| Crystal | Space group | Case | Theory | Result |
|---|---|---|---|---|
| Li8Sb2Te | Immm, no. 71 | - | ML-DFT-HSE06 | predicted band gap 1.42 eV |
| B5O3N3 | Ama2, no. 40 | (010) facet | ML-DFT-r2SCAN | γ_surf 0.48 J m-2 |
| Pm-3m KMgF3(100) on P63/mmc MoTe2(0001) | - | - | ML-r2SCAN+rVV10 with HSE06 band edges | band offset VBM(KMgF3) − VBM(MoTe2) -4.05 eV |
| (O2)Bi2F6 | Cmce, no. 64 | - | ML-r2SCAN+rVV10 | predicted band gap 2.77 eV |
| tetragonal MgH2(110)/cubic NaCl(100) heterostructure, coincidence cell 2 | - | - | ML-r2SCAN+rVV10 with HSE06 band edges | band offset VBM(MgH2) − VBM(NaCl) 1.15 eV |
| SrZn4CuAgPt4 | Cmcm | - | ML-DFT (LDA) | formation enthalpy -0.47 eV per atom |
| RbLa5Th3Ge6C9 | Pmm2, no. 25 | - | ML-DFT-HSE06 | predicted band gap 0.00 eV |
| BaNp2F11 | Ibam | - | ML-DFT-r2SCAN | predicted band gap 0.00 eV |